Estimated by a model fitted to DFT

formula  system  method  binding energy (positive if they attract) (Al_Hf(-1) + Hf_i(0) → Al_Hf–Hf_i(-1)) [eV]
zircon-type hafnium(IV) silicate  defect pair of Al on the Hf site and interstitial Hf  ML-estimated HSE06  1.12